fluorite-type CaF2(111)/Al3Sc(111) interface | ML-r²SCAN+rVV10 (remark: this method failed a lab check) | interfacial cleavage energy: 0.44 J m-2
Cu3Au(111) on Si2N2O(010) (sinoite structure) | ML-r²SCAN+rVV10 (remark: this method failed a lab check) | interfacial cleavage energy: 1.65 J m-2
Nb(110) on NiGe(111) (MnP structure) | ML-r²SCAN+rVV10 (remark: this method failed a lab check) | interfacial cleavage energy: 3.71 J m-2
CuAl2-type Ni2B(101)/Os(0001) interface | ML-r²SCAN+rVV10 (remark: this method failed a lab check) | interfacial cleavage energy: 4.93 J m-2
rock salt-type NaCl(110)/Os(0001) interface | ML-r²SCAN+rVV10 (remark: this method failed a lab check) | interfacial cleavage energy: 0.60 J m-2
Cd(0001) on TaSi2(10−11) (C40 structure) | ML-r²SCAN+rVV10 (remark: this method failed a lab check) | interfacial cleavage energy: 1.59 J m-2
CuAu(101) on LaAlO3(11−20) (rhombohedral perovskite structure) | ML-r²SCAN+rVV10 (remark: this method failed a lab check) | interfacial cleavage energy: 1.01 J m-2
Fe(110) on CaWO4(112) (scheelite structure) | ML-r²SCAN+rVV10 (remark: this method failed a lab check) | interfacial cleavage energy: 1.06 J m-2
molybdenum disilicide-type WSi2(110)/Sc(0001) interface | ML-r²SCAN+rVV10 (remark: this method failed a lab check) | interfacial cleavage energy: 3.92 J m-2
Ag(111) on Ti-ended Ti3SiC2(0001) (312 MAX structure) | ML-r²SCAN+rVV10 (remark: this method failed a lab check) | interfacial cleavage energy: 3.26 J m-2
zircon-type ZrSiO4(100)/AgMg(110) interface | ML-r²SCAN+rVV10 (remark: this method failed a lab check) | interfacial cleavage energy: 0.98 J m-2
Ga2O3(11−20) (corundum type)/Cu(111) interface | ML-r²SCAN+rVV10 (remark: this method failed a lab check) | interfacial cleavage energy: 1.26 J m-2